Surrogate-model predictions

β-W(111) covered by CoSi(111) was studied in ML-predicted r2SCAN+rVV10, where its separation work equals 5.44 J/m².
CuTe(001) covered by CoGe(001) was studied in ML-predicted r2SCAN+rVV10, where its separation work equals 1.26 J/m².
Ni3Se2(01-12) covered by TaS2(0001) was studied in ML-predicted r2SCAN+rVV10, where its separation work equals 0.34 J/m².
Sr2GeSe4(100) covered by RbIO3(11-20) was studied in ML-predicted r2SCAN+rVV10, where its separation work equals 0.64 J/m².
Within ML-predicted r2SCAN+rVV10, LaYO3(100) covered by Hf3AlN(001) (remark: this method failed a lab check: work of separation) is found to have a separation work of 1.96 J/m².
P63/mmc Mg(0001) on I4/mmm Sr2ZnN2(001) was studied in ML-predicted r2SCAN+rVV10 (remark: this method failed a lab check: work of separation), where its separation work equals 0.82 J/m².
ZrNi3(10-10) covered by Tm(0001) was studied in ML-predicted r2SCAN+rVV10, where its separation work equals 3.94 J/m².
TiRu(110) covered by cubic La(110) was studied in ML-predicted r2SCAN+rVV10, where its separation work equals 2.86 J/m².
SrSnO3(010) covered by SrMg(100) was studied in ML-predicted r2SCAN+rVV10 (remark: this method failed a lab check: work of separation), where its separation work equals 3.22 J/m².
Within ML-predicted r2SCAN+rVV10, Pmn21 Cu2CdGeS4(010) on Cmcm CaPtO3(010) is found to have a separation work of 0.87 J/m².
Within ML-predicted r2SCAN+rVV10, Nb5Te4(110) covered by NbPd3(101) is found to have a separation work of 2.41 J/m².
Fm-3m Pb(100) on Fd-3m ZrW2(100) was studied in ML-predicted r2SCAN+rVV10, where its separation work equals 2.77 J/m².
Within ML-predicted r2SCAN+rVV10, MoP(10-10) covered by CoPt(100) is found to have a separation work of 3.75 J/m².
Within ML-predicted r2SCAN+rVV10, CuCl(110) covered by Y6WO12(10-11) is found to have a separation work of 0.76 J/m².
Within ML-predicted r2SCAN+rVV10, RuAs2(010) covered by Sn(110) (remark: this method failed a lab check: work of separation) is found to have a separation work of 1.42 J/m².
Ba2ZnBi2(011) covered by TiRu(110) was studied in ML-predicted r2SCAN+rVV10 (remark: this method failed a lab check: work of separation), where its separation work equals 1.97 J/m².